a-Al2O3/Ti3Ga interface
functional: ML-r2SCAN meta-GGA
remark: a learned potential made the glass; this method failed a lab check
Φm,eff: 3.8 eV

NaAg3Ta4O12 in P-3m1
functional: ML-r2SCAN meta-GGA
estimated electronic band gap: 2.5 eV

S in the Ir matrix (T = 600 K)
functional: ML-r2SCAN meta-GGA
grain boundary segregation free energy: -1.9 eV

TaNb3N4 in P-6m2, (21-30) surface
functional: ML-r2SCAN meta-GGA
electron work function: 4.0 eV

Re3Pd in P63/mmc
functional: ML-r2SCAN meta-GGA
ΔEf: 0.0 eV per atom

Hf0.44La0.32Si0.18Al0.06O0.724N0.724 glass
functional: ML-r²SCAN+rVV10
remark: a learned potential made the glass
per-atom formation energy: -2.6 eV per atom

Sb39Te8Se26S27 glass
functional: an ML model of a learned potential
density ρ: 4.8 g cm⁻³

Sr2MnAl4Te5Se5 in P1, No. 1, for T = 300 K
functional: ML-r2SCAN meta-GGA
lattice thermal conductivity without isotope scattering: 0.6 W/(m·K)

Zr5Si3(10-10) [P63/mcm]/PrScO3(100) [Pnma] contact
functional: ML-r²SCAN+rVV10 with HSE06 band edges
remark: this method failed a lab check; 4f levels left out
electron injection barrier: 1.6 eV

Ca25Sb52Se23 glass
functional: ML-r²SCAN+rVV10
remark: a learned potential made the glass
per-atom formation energy: -0.6 eV per atom

Na2PdSe2 in Cmc21, No. 36
functional: ML-r2SCAN meta-GGA
electronic dielectric permittivity εel (r2SCAN meta-GGA): 7.3

Ge12S88 glass
functional: ML-r2SCAN meta-GGA
remark: a learned potential made the glass
total dielectric constant (electronic + ionic): 4.9

Rb8Th7Te21PAu8 in Cmcm, No. 63
functional: ML-r2SCAN meta-GGA
electronic dielectric constant: 7.9

UMnGe in P63/mmc, No. 194
functional: ML-r2SCAN meta-GGA
ΔEf: -0.4 eV per atom

Zn(10-10)–PdS2 monolayer interface
functional: ML-r²SCAN+rVV10
energy per unit area to separate the interface into unrelaxed slabs: 0.4 J m⁻²

Pt3Sn(111)–h-BN monolayer interface
functional: ML-r²SCAN+rVV10
energy per unit area to separate the interface into unrelaxed slabs: 0.4 J m⁻²

Zr7As2P2Au in Cmmm, (130) surface
functional: ML-RPBE
H adsorption energy (RPBE): -1.1 eV

Zr3TiO8 in Fmm2
functional: ML-r2SCAN meta-GGA
effective mass of electrons: 5 m₀

BaCr2Rh20 in Fd-3m, No. 227
functional: ML-r2SCAN meta-GGA
remark: without LO-TO splitting
highest-frequency Γ mode without LO–TO splitting: 269 1/cm

Sr2CuO2ICl in I4mm, No. 107
functional: ML-r²SCAN+rVV10
hole effective mass: 0.5 m₀

MgZrMn4(100) in F-43m, No. 216
functional: ML-r2SCAN meta-GGA
surface energy per unit area: 1.7 J m⁻²

CuZn(110) in contact with diamond-type C(110)
functional: ML-r²SCAN+rVV10 with HSE06 band edges
electron injection barrier: 4.2 eV

In0.6875Ga0.3125As0.8125P0.1875/InAs0.125P0.875 on InP(001)
functional: ML-HSE06+SOC
remark: this method failed a lab check
CBO (InAs0.125P0.875 − In0.6875Ga0.3125As0.8125P0.1875): 0.3 eV

Ta3Ga2Si in Fd-3m, No. 227
functional: ML-r2SCAN meta-GGA
electrical resistivity at 300 K: 137 micro-ohm cm

Ge11Si18Te71 glass
functional: ML-r²SCAN+D3
remark: a learned potential made the glass
ΔE_form: 0.1 eV per atom

SiB3(110) [Imma]/Sb2Te3(0001) [R-3m] interface
functional: ML-r²SCAN+rVV10 with HSE06 band edges
VBO (SiB3 − Sb2Te3): -0.8 eV

H8C8BrN4Cl in I4/mmm, No. 139
functional: ML-HSE06 hybrid DFT
estimated electronic band gap: 3.5 eV

P42/mnm MnF2(100) on Pnna BiTaO4(110)
functional: ML-r²SCAN+rVV10
remark: this method failed a lab check
work per unit area to separate the interface into two free surfaces: 1.0 J m⁻²

amorphous Ti0.9Sc0.1O1.95 on InGaAs2
functional: ML-r²SCAN with hybrid band edges
remark: a learned potential made the glass; this method failed a lab check
conduction band offset (CBO, Ti0.9Sc0.1O1.95 relative to InGaAs2): 1.5 eV

Y3PdSi2(010) in Pnma, No. 62
functional: ML-r2SCAN meta-GGA
surface energy per unit area: 1.3 J m⁻²

NiPdAs4(010) in P21/c, No. 14
functional: ML-r²SCAN+rVV10
surface energy per unit area: 1.2 J m⁻²

InTe2Se (2L)
functional: ML-r²SCAN+rVV10
remark: this method failed a lab check
energy per unit area required to separate the layers: 0.38 J m⁻²